Estimates, from a fitted model

# ML-estimated band gap [electron volts]; ML-estimated formation enthalpy [eV/atom]
Rb7Nb0.96V0.04As4 = 1.1 -0.58
V2Nb2PbO11 = 2.0 -2.46
LiBiCuSe3 = 0.54 -0.55
TiH3RuO5 = 1.7 -1.68
Br2C8Cl2H6MnN4 = 2.9 -0.16
CoCl3 (R-3) = 2.2 -0.86
Sn0.55Ca0.45S = 1.6 -1.36
LuRbTe2 = 2.5 -1.52
K1.8Cs0.2PdF6 = 2.7 -2.32
V3Bi(SrO4)3 = 2.6 -2.72
Nb2Rb4O11 = 3.9 -1.77
MnCa2N2 = 1.2 -0.91
Pr3Ir0.01W0.99Cl3O6 = 3.4 -3.09
Ba2Se3 = 1.8 -1.83
Ag2Al2Bi2S3I8 = 1.7 -0.57
TmTbS3 = 2.2 -2.33